A machine-learned model estimated all of the following values to approximate the stated functional; they are not calculations or measurements. Some random noise has been added.

Note that the surrogate r2SCAN+rVV10 impurity-modified work of separation for the W(110)/Nb2O5(111) (B-type pentoxide structure) boundary decorated with 1.1e15 atoms/cm² of B (remark: this method failed a lab check: a work of adhesion's change between two substrates) is about 1.4 J/m2.
The impurity-modified work of separation that surrogate r2SCAN+rVV10 assigns to an overlayer of CuAu(101) on tetragonal zirconia-type HfO2(101) with B at a coverage of 1/3 ML at the buried interface (remark: this method failed a lab check: a work of adhesion's change between two substrates) is 1.26 J/m².
Surrogate r2SCAN puts the relaxed film-substrate work of separation for the Pd(001)/Al2O3(11-20) (corundum structure) boundary decorated with N at 5.6 atoms per nm² (remark: not checked against measurements) at 0.33 J/m2.
Property: work of separation (relaxed, with the impurity staying on whichever surface gives the lower energy); system: the Cu(111)/Nb2C(01-11) (anti-CdI2 structure) junction incorporating C at 0.58 monolayer coverage (remark: not checked against measurements); surrogate r2SCAN value: about 2.8 J/m2.
Surrogate r2SCAN+rVV10 predicts the relaxed work of separation (impurity left on the energetically preferred surface) for a film of Mg(0001) on anti-rutile-type Ti2N(111) with Mg at a coverage of 0.43 ML at the interface (remark: this method has passed no lab check, and failed one on pairs that react) to be 1.59 J/m².
The predicted work of adhesion (energy per area to part the interface into relaxed surfaces, leaving the impurity where the energy is lower) for Cu(111) on NaTaO3(010) (orthorhombic perovskite structure) with an amount of F equivalent to 1/2 ML where the two meet (remark: not checked against measurements), using surrogate r2SCAN, is 0.47 J/m2.
For the Ni(111)/TiO2(101) (rutile structure) stack with S at a coverage of 0.60 ML between the layers (remark: not checked against measurements), the interfacial work of separation at the surrogate r2SCAN level of theory is 0.05 J/m².
